crystal & symmetry & system & theory & result \\
\hline
cubic CoRh2S4 & No. 227 & Co/Rh site exchange, charge: 0 & ML-r²SCAN & formation energy of a close antisite pair 0.83 eV \\
BaRh5Sb2 & Immm & - & ML-r²SCAN & E_f -0.41 eV per atom \\